Estimated by a model fitted to DFT

Compound  Symmetry  System  Functional  Remark  Result
baddeleyite (ZrO2)  -  first-neighbour pair formed by substitutional Mg on the Zr site and a vacancy on the Zr sublattice  estimated HSE06  shallow levels aren't counted  energy of the -2/-4 transition above the valence band top 2.23 eV
InGaZnO4  P2/m  tantalum on the gallium site next to an extra, interstitial iron atom, an ordered alloy  ML-estimated HSE06  -  E_B (neutral) 0.2 eV
HfO2  Pca21  Br_O-V_O pair  estimated HSE06  -  energy released by the reaction Br_O(-1) + v_O(-2) → Br_O–v_O(-3) 1.01 eV
zinc-blende CdTe  F-43m  complex of a single O interstitial and substitutional Nb on the Cd site at nearest-neighbour separation  surrogate HSE06  -  binding energy (positive if they attract) (Nb_Cd(+1) + O_i(0) → Nb_Cd–O_i(+1)) 0.27 eV
wurtzite BeO  -  Zr atom occupying a Be site beside substitutional Ga on the Be sublattice  ML-HSE06  shallow levels aren't counted  E(+3/+2) − E_VBM 5.1 eV
GaN  -  S interstitial with charge -2, wurtzite  ML-HSE06  -  diffusion barrier 1.31 eV
2H-WSe2  -  nearest-neighbor pair of a Li_i interstitial and Sr on the W site  ML-predicted HSE06  shallow levels aren't counted  transition level above valence band (+1/0) 0.19 eV
In2O3  Ia-3  Mo on In moving with a neighbouring V_In in the 0 charge state, bixbyite  ML-estimated HSE06  -  migration energy 3.12 eV
diamond cubic Si  Fd-3m  single Cu interstitial and one Cu atom in an interstitial position side by side  surrogate HSE06  -  E_B (neutral) 0.63 eV
ceria (CeO2)  Fm-3m, cubic  complex of the vanadium interstitial and the K interstitial  surrogate HSE06  -  association energy (K_i (q = +1) + vanadium_i (q = -1) -> (K_i-vanadium_i) (q = 0), isolated defects minus complex) 0.43 eV
zinc-blende GaAs  -  Cd on the Ga sublattice and a single Zr atom replacing Ga side by side  ML-estimated HSE06  -  binding energy (positive if they attract) (between neutral defects) 1.66 eV
GaSb  -  0 state of Ni substituting Ga and migrating via a Ga vacancy, zinc-blende  surrogate r2SCAN  -  migration barrier 1.51 eV